Estimates, from a fitted model

ML-estimated volume per atom V₀ [Å³]:
H2O9RbRh5: 10.86
C2Ga2La: 15.30
K2H4WO6: 13.40
FeH12C5BrF2O5: 10.28
Cu2S5Sr2Ti: 19.89
BaSZr: 27.2
Cs4Se9Si3Sr: 33.6
Ba2GdNb0.85Ta0.15Te6: 33.5
CoPZn (Pnma): 13.08
Ca6H8C6S9N8: 15.35
Cs2Sn0.95In0.05I5.91 (Fm-3m): 44.3
Br5C3Gd6 (C2/m): 24.2
Rb0.9K0.1P3: 29.0
AlCsGeS4 (P2_1/c): 28.3
BaNd2O6Zr: 15.53
Ca3O12Pb3Sm2: 14.07